{"compound": "glassy silicon aluminum scandium oxynitride (Al/(Si+Al+Sc) = 0.28, Sc/(Si+Al+Sc) = 0.07, N/(N+O) = 0.27)", "method": "ML-HSE06", "remark": "a learned potential made the glass", "estimated energy gap including band tails [eV]": 4.40}
{"compound": "glassy Sb0.32Te0.46Se0.22", "method": "ML-r²SCAN+D3", "remark": "a learned potential made the glass", "estimated E_gap (excl. tail states) [eV]": 1.02}
{"compound": "glassy aluminum silicon oxynitride (Si/(Al+Si) = 0.22, N/(N+O) = 0.27)", "method": "ML-r2SCAN", "remark": "a learned potential made the glass", "estimated energy gap including band tails [eV]": 3.30}
{"compound": "glassy Si0.57Al0.24Y0.19O1.785", "method": "ML-HSE06", "remark": "a learned potential made the glass", "estimated energy gap including band tails [eV]": 5.80}